Values estimated by a neural network for known or invented materials (not simulated directly)

Compound & Space group & Case & Method & Result \\
\hline
Li2Y4GaBiS10 & Cmc2_1, no. 36 & - & ML-DFT-r2SCAN & mean lattice thermal conductivity with one isotope of each element at 300 K by the Boltzmann equation in r2SCAN 1.8 W/(m K) \\
K2Na2HfSe4 & P4_2/mcm, no. 132 & temperature: 300 & ML-r²SCAN+rVV10 & mean lattice thermal conductivity with one isotope of each element at 300 K by the Boltzmann equation in r2SCAN 0.7 W/(m K) \\
Cs3Bi2CuS5 & R3m, no. 160 & temperature: 300 & ML-r²SCAN+rVV10 & mean lattice thermal conductivity with one isotope of each element at 300 K by the Boltzmann equation in r2SCAN 0.7 W/(m K) \\
BiPtSbO6 & P-31c, no. 163 & evaluated at temperature T = 300 K & ML-DFT-r2SCAN & isotopically pure lattice thermal conductivity 8 W/(m K) \\
copper metavanadate & P6_3/mmc, no. 194 & evaluated at temperature T = 300 K & ML-DFT-r2SCAN & isotopically pure lattice thermal conductivity 3.0 W/(m K) \\
NiAs2O6 & P-31m, no. 162 & evaluated at temperature T = 300 K & ML-r²SCAN+U & isotopically pure lattice thermal conductivity 23 W/(m K) \\
Lu7Ga3AgAs5Se8 & P-1, no. 2 & temperature: 300 & ML-r²SCAN+rVV10 & mean lattice thermal conductivity with one isotope of each element at 300 K by the Boltzmann equation in r2SCAN 1.4 W/(m K) \\
Cu2HgSiSe4 & Pmn21 & - & ML-DFT-r2SCAN & mean lattice thermal conductivity with one isotope of each element at 300 K by the Boltzmann equation in r2SCAN 1.2 W/(m K) \\
BaSr11V24O72 & Pm, no. 6 & evaluated at temperature T = 300 K & ML-DFT-r2SCAN & isotopically pure lattice thermal conductivity 1.2 W/(m K) \\
K2Al2H2O3 & Pmn2_1, no. 31 & evaluated at temperature T = 300 K & ML-DFT-r2SCAN & isotopically pure lattice thermal conductivity 1.7 W/(m K) \\
ZnSiAsP & I2_12_12_1, no. 24 & evaluated at temperature T = 300 K & ML-DFT-r2SCAN & isotopically pure lattice thermal conductivity 21 W/(m K) \\
Cu2BeGeS4 & I-4, no. 82 & - & ML-r²SCAN+rVV10 & mean lattice thermal conductivity with one isotope of each element at 300 K by the Boltzmann equation in r2SCAN 9 W/(m K) \\
In2TeSe2 & I4_1md, no. 109 & - & ML-r²SCAN+rVV10 & mean lattice thermal conductivity with one isotope of each element at 300 K by the Boltzmann equation in r2SCAN 1.2 W/(m K) \\
strontium orthovanadate & C222, no. 21 & - & ML-r²SCAN+rVV10 & mean lattice thermal conductivity with one isotope of each element at 300 K by the Boltzmann equation in r2SCAN 1.7 W/(m K) \\
K2TlInSb2 & P-1, no. 2 & temperature: 300 & ML-r²SCAN+rVV10 & mean lattice thermal conductivity with one isotope of each element at 300 K by the Boltzmann equation in r2SCAN 0.6 W/(m K) \\
SrOsIrO6 & P312, no. 149 & evaluated at temperature T = 300 K & ML-DFT-r2SCAN & isotopically pure lattice thermal conductivity 5 W/(m K) \\
SrZn2Ge7As9 & P-1 & temperature: 300 & ML-DFT-r2SCAN & mean lattice thermal conductivity with one isotope of each element at 300 K by the Boltzmann equation in r2SCAN 2.0 W/(m K) \\
BiCrTeO6 & P4_2nm, no. 102 & evaluated at temperature T = 300 K & ML-r²SCAN+U & isotopically pure lattice thermal conductivity 7 W/(m K) \\
ruthenium ditelluride & Pnnm, no. 58 & temperature: 300 & ML-DFT-r2SCAN & mean lattice thermal conductivity with one isotope of each element at 300 K by the Boltzmann equation in r2SCAN 28 W/(m K) \\
Mg3Zn7F20 & P-1, no. 2 & evaluated at temperature T = 300 K & ML-r²SCAN+U & isotopically pure lattice thermal conductivity 3 W/(m K) \\
Sr4Ca6HfSe12 & C2/m, no. 12 & evaluated at temperature T = 300 K & ML-r²SCAN+rVV10 & isotopically pure lattice thermal conductivity 5 W/(m K) \\
MgCd2Te3 & Imm2, no. 44 & - & ML-DFT-r2SCAN & mean lattice thermal conductivity with one isotope of each element at 300 K by the Boltzmann equation in r2SCAN 5 W/(m K) \\
Eu2H3N4Cl4F9 & C2/m, no. 12 & evaluated at temperature T = 300 K & ML-r²SCAN+rVV10 & isotopically pure lattice thermal conductivity 1.1 W/(m K) \\
GeSn7O16 & Cmmm, no. 65 & temperature: 300 & ML-DFT-r2SCAN & mean lattice thermal conductivity with one isotope of each element at 300 K by the Boltzmann equation in r2SCAN 29 W/(m K) \\
BaY2MgO5 & Pnma, no. 62 & evaluated at temperature T = 300 K & ML-DFT-r2SCAN & isotopically pure lattice thermal conductivity 4 W/(m K) \\
trichlorosulfonium hexachloroantimonate & R-3m, no. 166 & evaluated at temperature T = 300 K & ML-r²SCAN+rVV10 & isotopically pure lattice thermal conductivity 0.6 W/(m K) \\
La6AmO12 & R-3, no. 148 & evaluated at temperature T = 300 K & ML-DFT-r2SCAN & isotopically pure lattice thermal conductivity 4 W/(m K) \\
La3ScO6 & R-3, no. 148 & temperature: 300 & ML-DFT-r2SCAN & mean lattice thermal conductivity with one isotope of each element at 300 K by the Boltzmann equation in r2SCAN 6 W/(m K) \\
Pd3As2S6 & R3, no. 146 & - & ML-r²SCAN+rVV10 & mean lattice thermal conductivity with one isotope of each element at 300 K by the Boltzmann equation in r2SCAN 4 W/(m K) \\
Ca9As2S6 & P3, no. 143 & - & ML-r²SCAN+rVV10 & mean lattice thermal conductivity with one isotope of each element at 300 K by the Boltzmann equation in r2SCAN 2.5 W/(m K) \\
Sb6WO18 & P3m1, no. 156 & evaluated at temperature T = 300 K & ML-DFT-r2SCAN & isotopically pure lattice thermal conductivity 12 W/(m K) \\
Pr2GeS5 & Pbam & at 300 K & ML-DFT-r2SCAN & isotopically pure lattice thermal conductivity 2.2 W/(m K) \\